We used a machine-learned model to estimate what the named method would give for every value below; these are not calculations or measurements. Some random noise has been added.

System: Bi on Se's site next to interstitial Ta in 2H-WSe2 (P63/mmc); functional: surrogate HSE06; pairing energy (neutral defects, positive if bound): about 1.07 eV.
The total binding energy (neutral cluster relative to all its separate neutral parts, positive if bound) for the dopant-decorated vacancy Sn3AlV in diamond cubic Si (Fd-3m), according to surrogate HSE06, is 3.5 eV.
[surrogate r²SCAN] The segregation energy (best interface site versus semiconductor bulk, negative values favour pile-up) for a single tin atom replacing Si where TaNi$_{2}$ meets Si(111) (remark: an idealized interface) is -0.21 eV.
With surrogate HSE06, the binding energy (positive if they attract) (between neutral defects) for Cl on Si's site next to interstitial Au in diamond cubic Si (Fd-3m) is 2.6 eV.
The table lists the surrogate HSE06 pairing energy (neutral pair from neutral constituents, positive if bound) for arsenic replacing gallium paired with tellurium replacing oxygen in beta-Ga2O3 as -0.4 eV.
For reference, the surrogate r2SCAN+rVV10 work of separation (relaxed separated slabs minus the joined interface, per unit area, with the impurity on its preferred side) for Sb(0001) deposited over 0.57 ML of phosphorus on Pd$_{2}$Si(11$\bar{2}$1) (remark: this method has passed no lab check, and failed one on pairs that react) is 0.5 J/m².
The short answer is that the surrogate HSE06 E$_{b}$ (neutral defects, positive if bound) for a pair made of a missing Hf atom and Cd incorporated on the Hf sublattice in zircon-type HfO$_{4}$Si is about -0.51 eV.
With exchange and correlation described by surrogate HSE06, the Eb (neutral defects, energy released on pairing) for Hf on Si's site next to interstitial C in ZrSiO4 (I41/amd) is 1.41 eV.
For boron substituting for Ge at the boundary between Ge(110) and a film of Gd$_{3}$Si$_{5}$ (AlB2 type with ordered vacancies) (remark: an idealized interface), the interface segregation energy (lowest-energy interface site minus semiconductor bulk site) expected from surrogate r²SCAN is about -1.7 eV.
With exchange and correlation described by surrogate HSE06, the E_b for neutral pair from neutral constituents (positive means attraction) for Br on Si's site next to In on Si's site in diamond cubic Si (Fd-3m) is 2.1 eV.
For reference, the surrogate HSE06 pair binding energy for neutral pair from neutral constituents (positive = bound) for the complex formed by a titanium interstitial defect and an oxygen interstitial defect in diamond-cubic Ge (Fd-3m, no. 227) is 1.73 eV.
The separation energy per unit area (after relaxation, impurity kept on the side that minimizes the energy) obtained with surrogate r2SCAN+rVV10 for the Ag(001)-on-HfGeO$_{4}$(001) interface carrying oxygen at an areal density of 8.5 nm^-2 (remark: this method failed a lab check: a work of adhesion's change between two substrates) is 0.5 J/m².
Note that the surrogate r²SCAN solute segregation energy (energy with the dopant at its preferred interface site less that with it in the semiconductor) for an extra manganese atom between lattice sites at the interface between a-SnO$_{2}$ and Si(001) (remark: an idealized interface; a learned potential made the glass) is -0.5 eV.
Checked the surrogate HSE06 pairing energy (neutral defects, positive means attraction) for Bi on Ge's site next to N on Si's site in zinc-blende SiGe (F-43m, an ordered alloy) and got 1.7 eV.
The surrogate r2SCAN+rVV10 functional places the relaxed interfacial work of separation for the interface between Sn(100) and AlF$_{3}$(01$\bar{1}$2) containing 1.1e15 atoms/cm² of magnesium (remark: this method failed a lab check: a work of adhesion's change between two substrates) at 0.50 J/m².
